Surrogate-model predictions

compound; functional; remark; result
Sb(0001) in contact with LaInO3(100); ML-predicted r2SCAN+rVV10; this method failed a lab check: a work of adhesion's change between two substrates; reversible work per unit area to separate the interface into two free surfaces 0.5 J m-2
Cmcm CrB(010) grown on P6_3mc CuI(10-10); ML-predicted r2SCAN+rVV10; this method failed a lab check: work of separation; work per unit area to separate the interface into two free surfaces 2.2 J m-2
P4/mmm MnIr(112) grown on P4/nmm LiOH(001); ML-predicted r2SCAN+rVV10; this method failed a lab check: work of separation; work per unit area to separate the interface into two free surfaces 0.7 J m-2
Pmc2_1 AlGaN2(010) [wurtzite (10-10)] grown on Cmcm CaSO4(001); ML-predicted r2SCAN+rVV10; -; work per unit area to separate the interface into two free surfaces 0.6 J m-2
P4_2/mnm RuO2(100) grown on Pnma YF3(111); ML-predicted r2SCAN+rVV10; this method failed a lab check: work of separation; work per unit area to separate the interface into two free surfaces 0.8 J m-2
P6/mmm FeSn(10-10) grown on P-31m Ta2N(0001); ML-predicted r2SCAN+rVV10; -; work per unit area to separate the interface into two free surfaces 3.6 J m-2
Fm-3m HfN(100) on Fd-3m LuIr2(100); ML-predicted r2SCAN+rVV10; -; work per unit area to separate the interface into two free surfaces 3.2 J m-2
I41md TaAs(001) on Fm-3m K2Te(111); ML-predicted r2SCAN+rVV10; this method failed a lab check: work of separation; work per unit area to separate the interface into two free surfaces 0.7 J m-2
I4/mcm W5Si3(110) grown on Fm-3m CsH(100); ML-predicted r2SCAN+rVV10; this method failed a lab check: work of separation; work per unit area to separate the interface into two free surfaces 1.1 J m-2
P4/mmm TaRu(110) grown on Pnma BaCO3(100); ML-predicted r2SCAN+rVV10; this method failed a lab check: work of separation; work per unit area to separate the interface into two free surfaces 1 J m-2
Fm-3m Th(111) on R-3m RbHoO2(0001); ML-predicted r2SCAN+rVV10; this method failed a lab check: work of separation; work per unit area to separate the interface into two free surfaces 0.2 J m-2
P6_3/mmc Tc(10-10) grown on Pm-3m VIr3(100); ML-predicted r2SCAN+rVV10; -; work per unit area to separate the interface into two free surfaces 6.1 J m-2
P-42_1c Pd4S(001) grown on R-3m SnSb2Te4(0001); ML-predicted r2SCAN+rVV10; this method failed a lab check: work of separation; work per unit area to separate the interface into two free surfaces 1.9 J m-2
P4/mmm NbRu(101) grown on R3c LiTaO3(11-20); ML-predicted r2SCAN+rVV10; this method failed a lab check: work of separation; work per unit area to separate the interface into two free surfaces 2.7 J m-2
P-42_1c Pd4Se(001) grown on I4/mmm Rb2HgO2(001); ML-predicted r2SCAN+rVV10; this method failed a lab check: work of separation; work per unit area to separate the interface into two free surfaces 0.4 J m-2
C2/m Ga4GeO8(001) on Pm-3m BaZrO3(110); ML-predicted r2SCAN+rVV10; -; work per unit area to separate the interface into two free surfaces 1.5 J m-2